Values estimated by a neural network for known or invented materials (not calculations).

| compound | space group | case | method | remark | result |
|---|---|---|---|---|---|
| Ga7 N8 Sc1 | Cm | Mg_Sc, at the chemical potential limit most favorable to the defect | ML-r2SCAN with HSE06 band edges | further charges may be stable | formation energy with the Fermi level at midgap -0.05 eV |
| C6H9BrN4O | P-1 | N_i, at the chemical potential limit most favorable to the defect | ML-r2SCAN with HSE06 band edges | further charges may be stable | formation energy with the Fermi level at midgap 2.87 eV |
| Hg1 Te1 | P3221 | Na_Hg, at the chemical potential limit most favorable to the defect | ML-r2SCAN+rVV10 with HSE06 band edges | further charges may be stable | formation energy with the Fermi level at midgap 0.26 eV |
| Al2 As4 Sr3 | C2/c | Li_i | an ML model of the study of a defect (r2SCAN+rVV10, against HSE06's band edges) | further charges may be stable | E_f(defect) at EF = (EV + EC)/2 for the most favorable chemical potentials 0.70 eV |
| Hg2 Mg1 Se3 | Cc | N_Se | an ML model of the study of a defect (r2SCAN, against HSE06's band edges, with one trapped carrier's self-interaction removed) | further charges may be stable | E_f(defect) at EF = (EV + EC)/2 for the most favorable chemical potentials 3.52 eV |
| Mo1 O4 Pb1 | P2/c | N_O, at the chemical potential limit most favorable to the defect | ML-r2SCAN with HSE06 band edges | further charges may be stable | formation energy with the Fermi level at midgap 2.56 eV |
| B6 Ca1 Hf1 O18 Sr6 | R-3 | Si_B, at the chemical potential limit most favorable to the defect | ML-r2SCAN with HSE06 band edges | further charges may be stable | formation energy with the Fermi level at midgap 0.53 eV |
| O4 V1 Y1 | Cmcm | Mg_Y, at the chemical potential limit most favorable to the defect | ML-r2SCAN with HSE06 band edges | further charges may be stable | formation energy with the Fermi level at midgap 0.92 eV |
| La1 O4 Ta1 | P21/c | N_O, at the chemical potential limit most favorable to the defect | ML-r2SCAN with HSE06 band edges | further charges may be stable | formation energy with the Fermi level at midgap 1.50 eV |
| In2 O4 Sr1 | Immm | V_Sr, at the chemical potential limit most favorable to the defect | ML-r2SCAN with HSE06 band edges | further charges may be stable | formation energy with the Fermi level at midgap 2.66 eV |
| Ba1 Ge1 S4 Si1 | P21/m | Cd_Ge, at the chemical potential limit most favorable to the defect | ML-r2SCAN+rVV10 with HSE06 band edges | further charges may be stable | formation energy with the Fermi level at midgap 0.43 eV |
| Ge2 Rb1 Se3 | Pnma | As_Se, at the chemical potential limit most favorable to the defect | ML-r2SCAN+rVV10 with HSE06 band edges | further charges may be stable | formation energy with the Fermi level at midgap 0.70 eV |
| La3TeTaS7 | P63 | S vacancy, in the growth that favours it most | ML-r2SCAN with HSE06 band edges | further charges may be stable | formation energy with the Fermi level at midgap 1.20 eV |
| Ga3 Ge1 Mg1 N5 | Cmc21 | B_Ge | an ML model of the study of a defect (r2SCAN, against HSE06's band edges, with one trapped carrier's self-interaction removed) | further charges may be stable | E_f(defect) at EF = (EV + EC)/2 for the most favorable chemical potentials 1.97 eV |
| Zr3SiO8 | I-42m | Au on Si's site, in the growth that favours it most | ML-r2SCAN with HSE06 band edges | further charges may be stable | formation energy with the Fermi level at midgap 3.03 eV |
| S2 Ti1 | P-3m1 | Sc_Ti, at the chemical potential limit most favorable to the defect | ML-r2SCAN+rVV10 with HSE06 band edges | further charges may be stable | formation energy with the Fermi level at midgap 0.46 eV |
| Y2In4S9 | Pmn21 | In on Y's site, in the growth that favours it most | ML-r2SCAN with HSE06 band edges | further charges may be stable | formation energy with the Fermi level at midgap 0.27 eV |
| Ba1 Mg2 O3 | Cmc21 | Na_Ba, at the chemical potential limit most favorable to the defect | ML-r2SCAN with HSE06 band edges | further charges may be stable | formation energy with the Fermi level at midgap -0.05 eV |
| Li2 P2 S6 | C2/m | Li_S, at the chemical potential limit most favorable to the defect | ML-r2SCAN+rVV10 with HSE06 band edges | further charges may be stable | formation energy with the Fermi level at midgap 1.56 eV |
| Ba1 Cu1 Se3 Y1 | Cmcm | Y_Cu, at the chemical potential limit most favorable to the defect | ML-r2SCAN+rVV10 with HSE06 band edges | further charges may be stable | formation energy with the Fermi level at midgap 2.71 eV |
| Ga2 S1 Si1 | I-42d | Fe_Ga | an ML model of the study of a defect (r2SCAN, against HSE06's band edges) | further charges may be stable | E_f(defect) at EF = (EV + EC)/2 for the most favorable chemical potentials 2.10 eV |
| SrMgAsF | P4/nmm | As on F's site, in the growth that favours it most | ML-r2SCAN with HSE06 band edges | further charges may be stable | formation energy with the Fermi level at midgap 3.09 eV |
| S2 W1 | P63/mmc | S_W, at the chemical potential limit most favorable to the defect | ML-r2SCAN+rVV10 with HSE06 band edges | further charges may be stable | formation energy with the Fermi level at midgap 3.53 eV |
| Ga2 O3 | Cc | Ga_i, at the chemical potential limit most favorable to the defect | ML-r2SCAN with HSE06 band edges | further charges may be stable | formation energy with the Fermi level at midgap -0.51 eV |
| Mg1 O8 Zn7 | P3m1 | F_O, at the chemical potential limit most favorable to the defect | ML-r2SCAN with HSE06 band edges | further charges may be stable | formation energy with the Fermi level at midgap -0.38 eV |
| As3 La4 P1 | P-43m | Nd_La, at the chemical potential limit most favorable to the defect | ML-r2SCAN with HSE06 band edges | further charges may be stable | formation energy with the Fermi level at midgap 0.28 eV |
| B2 P4 Sr3 | C2/c | As_P, at the chemical potential limit most favorable to the defect | ML-r2SCAN+rVV10 with HSE06 band edges | further charges may be stable | formation energy with the Fermi level at midgap 0.38 eV |
| Al1 Cu2 Ga1 S3 Se1 | P1 | Te_Se | an ML model of the study of a defect (r2SCAN, against HSE06's band edges) | further charges may be stable | E_f(defect) at EF = (EV + EC)/2 for the most favorable chemical potentials 0.22 eV |
| Ca4 Nb2 O9 | P21/c | Cl_O, at the chemical potential limit most favorable to the defect | ML-r2SCAN with HSE06 band edges | further charges may be stable | formation energy with the Fermi level at midgap 0.45 eV |
| Ge1 O12 Pb4 Zr3 | P1 | V_Pb, at the chemical potential limit most favorable to the defect | ML-r2SCAN with HSE06 band edges | further charges may be stable | formation energy with the Fermi level at midgap 0.16 eV |
| Ir3 Lu3 Sb4 | I-43d | V_Lu, at the chemical potential limit most favorable to the defect | ML-r2SCAN with HSE06 band edges | further charges may be stable | formation energy with the Fermi level at midgap 1.32 eV |